Predictions of a model fitted to DFT for real and hypothetical materials (not first-principles results):

## Na6LiBa2 [P-3m1]
ML-r²SCAN results
remark: without LO-TO splitting
maximum zone-center phonon frequency (no LO-TO splitting): 214 cm-1

## GdAgO3 [R-3c]
ML-r²SCAN results
remark: without LO-TO splitting
maximum zone-center phonon frequency (no LO-TO splitting): 584 cm-1

## La2MgO4 [I4/mmm]
ML-r²SCAN results
remark: without LO-TO splitting
maximum zone-center phonon frequency (no LO-TO splitting): 648 cm-1

## CuScOTe [P4/nmm]
ML-r²SCAN results
remark: without LO-TO splitting
maximum zone-center phonon frequency (no LO-TO splitting): 506 cm-1